Estimated by a model fitted to DFT

* orthorhombic IrGe(001) on top of fcc Cu(110): ML-estimated r2SCAN+rVV10 W_sep 2.88 J/m²
* monoclinic InTaO4(010) on top of orthorhombic Ca2Sn(100): ML-estimated r2SCAN+rVV10 W_sep 1.68 J/m²
* orthorhombic Sn2S3(001) on top of cubic BaF2(111): ML-estimated r2SCAN+rVV10 W_sep 0.3 J/m²
* sillenite Bi12GeO20(100) on top of cubic SrO(100): ML-estimated r2SCAN+rVV10 W_sep 0.84 J/m²
* Ag(111) on Ti-terminated 312 MAX-structured Ti3AlC2(0001): ML-estimated r2SCAN+rVV10 (remark: this method has passed no lab check, and failed one on pairs that react) W_sep 3.29 J/m²
* Pnma LaAsTe(001) on Pnnm OsP2(010): ML-estimated r2SCAN+rVV10 W_sep 1.12 J/m²
* orthorhombic ZrPtGe(001) on top of cubic RuAl(100): ML-estimated r2SCAN+rVV10 W_sep 4.48 J/m²
* tetragonal BaNb4O6(100) on top of cubic ScAl3(110): ML-estimated r2SCAN+rVV10 W_sep 2.26 J/m²
* I4/mcm Mo2B(001) on Pca21 CoAsS(100): ML-estimated r2SCAN+rVV10 (remark: this method failed a lab check: work of separation) W_sep 3.62 J/m²
* rhombohedral MgCN2(01-12) on top of tetragonal MgF2(100): ML-estimated r2SCAN+rVV10 W_sep 0.53 J/m²
* emplectite BiCuS2(001) on top of orthorhombic Au2O3(100): ML-estimated r2SCAN+rVV10 W_sep 1.52 J/m²
* cubic ScAl3(100) on top of cubic Nb3Ge(100): ML-estimated r2SCAN+rVV10 W_sep 3.55 J/m²
* cubic LaMg(100) on top of hexagonal TaB2(10-11): ML-estimated r2SCAN+rVV10 W_sep 2.53 J/m²